ML-r²SCAN+rVV10 with HSE06 band edges gives a Ta(110)/La-terminated La2SiO5(010) (X1 oxyorthosilicate structure) stack a ΦBn of 1.79 eV. ML-r²SCAN+rVV10 with HSE06 band edges gives a Cu(111)/GaPO4(01−12) (berlinite structure) stack a ΦBn of 2.51 eV. ML-r²SCAN+rVV10 with HSE06 band edges predicts that a TiN(001)/LaGaO3(120) (orthorhombic perovskite structure) stack has a ΦBn of 1.42 eV. ML-r²SCAN+rVV10 with HSE06 band edges predicts that a Ta(110)/Nb2O5(110) (B-type pentoxide structure) stack has a ΦBn of 0.22 eV. ML-r²SCAN+rVV10 with HSE06 band edges predicts that an In(101)/NaF(110) (rock salt structure) stack has a ΦBn of 2.86 eV. ML-r²SCAN+rVV10 with HSE06 band edges gives a Mo(110)/SrMoO4(112) (scheelite structure) stack a ΦBn of 0.79 eV. ML-r²SCAN+rVV10 with HSE06 band edges gives Ag(111) on Ta3N5(011) (pseudobrookite structure) a ΦBn of 0.03 eV. ML-r²SCAN+rVV10 with HSE06 band edges predicts that a Pt(001)/Zr-terminated CaZrO3(010) (orthorhombic perovskite structure) stack has a ΦBn of 3.03 eV. ML-r²SCAN+rVV10 with HSE06 band edges predicts that an Ir(111)/KTaO3(110) (cubic perovskite structure) stack has a ΦBn of 0.14 eV. ML-r²SCAN+rVV10 with HSE06 band edges gives a Zn(0001)/SrF2(110) (fluorite structure) stack a ΦBn of 3.69 eV. ML-r²SCAN+rVV10 with HSE06 band edges predicts that a Pd(001)/MgWO4(010) (wolframite structure) stack has a ΦBn of 1.27 eV. ML-r²SCAN+rVV10 with HSE06 band edges predicts that a Sn(100)/SnO2(101) (rutile structure) stack has a ΦBn of -0.24 eV.